Machine-learning estimates for known or invented materials (not simulated directly).

Ca3H9La (10-10) [#156], from the bulk band edges by ML-HSE06 => ionization potential (IP) 3.66 eV
F8Rb2Te (010) [#44], from the bulk band edges by ML-r2SCAN => ionization potential (IP) 8.52 eV
Cr2GaLiO8 (10-1) [#1], from the bulk band edges by ML-HSE06 => ionization potential (IP) 9.63 eV
CuFeO3SeZn2 (001) [#129], from the bulk band edges by ML-r2SCAN => ionization potential (IP) 5.23 eV
barium telluride (100) [#225], from the bulk band edges by ML-HSE06 => ionization potential (IP) 4.78 eV
AgMgVO4 [Pnma], (121) surface, from the bulk band edges by ML-HSE06 => ionization potential (IP) 7.69 eV
RaAlF5 [P212121], (110) surface, from the bulk band edges by ML-HSE06 => ionization potential (IP) 10.10 eV
Ca4OSb2 (101) [#139], from the bulk band edges by ML-HSE06 => ionization potential (IP) 2.97 eV
Rb2Se3Te (001) [#14], from the bulk band edges by ML-r2SCAN => ionization potential (IP) 4.74 eV
CaCsO9P3 (001) [#62], from the bulk band edges by ML-r2SCAN => ionization potential (IP) 7.42 eV
iron(II) aluminate (011) [#1], from the bulk band edges by ML-HSE06 => ionization potential (IP) 5.15 eV
wolframite indium niobate (001), from the bulk band edges by ML-HSE06 => ionization potential (IP) 8.24 eV